ML-DFT-r2SCAN gives cubic B1 Ba1 O2 Si1 [P2₁3, No. 198] a static permittivity of 10.9. ML-r2SCAN+rVV10 and HSE06 gives monoclinic Cl4 O2 Pu1 Rb2 [C2/m, No. 12] a static permittivity of 5.50. ML-r2SCAN+U+rVV10 and HSE06 gives WO(AsO4) [P4/n] a static permittivity of 10.8. ML-r2SCAN+U and HSE06 predicts that orthorhombic Fe2 Mg1 O12 Sc3 Sn2 [Cmcm, No. 63] has a static permittivity of 19.4. ML-r2SCAN and r2SCAN+rVV10 predicts that tetragonal Cu1 Ga2 Ni1 Se4 [I-4, No. 82] has a static permittivity of 12.5. ML-DFT-r2SCAN gives tetragonal As1 F1 Mg1 Sr1 [P4/nmm, No. 129] a static permittivity of 13.1. ML-r2SCAN+U and HSE06 predicts that orthorhombic Cr1 H1 O4 Ti1 [Pmc2₁, No. 26] has a static permittivity of 19.4. ML-r2SCAN and r2SCAN+rVV10 gives ZrSnO3 [R-3] a static permittivity of 14.7. ML-r2SCAN+U and HSE06 gives trigonal Ca3 Mn2 O9 Ti1 [P-3m1, No. 164] a static permittivity of 60.1. ML-r2SCANh gives trigonal Al1 Fe2 O6 P3 Zn2 [P321, No. 150] a static permittivity of 10.7. ML-r2SCAN and r2SCAN+rVV10 predicts that orthorhombic B3 F43 Ge9 Sn7 [Pmna, No. 53] has a static permittivity of 12.4. ML-r2SCAN+U and HSE06 gives orthorhombic Ni3 O16 W4 Zn1 [Cmcm, No. 63] a static permittivity of 9.6. ML-r2SCANh predicts that orthorhombic In3 Mn1 S7 Sc3 [Cmcm, No. 63] has a static permittivity of 48.7. ML-r2SCAN and r2SCAN+rVV10 gives monoclinic C₆H₁₆F₂N₂O₃ [P2₁, No. 4] a static permittivity of 3.94. ML-DFT-r2SCAN predicts that monoclinic Ca1 K2 O2 [P2₁/c, No. 14] has a static permittivity of 8.5. ML-r2SCAN and r2SCAN+rVV10 gives monoclinic La1 Rb1 S4 Sn1 [P2₁, No. 4] a static permittivity of 10.1. ML-HSEsol gives monoclinic Br3 P1 Zn3 [Pm, No. 6] a static permittivity of 7.8. ML-r2SCAN+rVV10 and HSE06 predicts that rhombohedral Cs1 Gd1 S2 [R-3m, No. 166] has a static permittivity of 11.9. ML-r2SCAN and r2SCAN+rVV10 predicts that Al2GeTe [I-42d] has a static permittivity of 12.3. ML-DFT (LDA) predicts that tetragonal Nb1 O15 P3 V2 [P4/nmm, No. 129] has a static permittivity of 12.9. ML-DFT-r2SCAN predicts that tetragonal H6 K2 N4 Na1 Sm1 [P4₂/m, No. 84] has a static permittivity of 10.7. ML-DFT-r2SCAN gives cubic Ba2 Ho3 O18 Sr4 Ta3 [Fm-3m, No. 225] a static permittivity of 38.1. ML-r2SCANh predicts that tetragonal Ho1 O12 Y7 [I-4, No. 82] has a static permittivity of 12.7. ML-r2SCAN and r2SCAN+rVV10 gives monoclinic As2 S1 Se6 Si2 [C2/c, No. 15] a static permittivity of 8.1.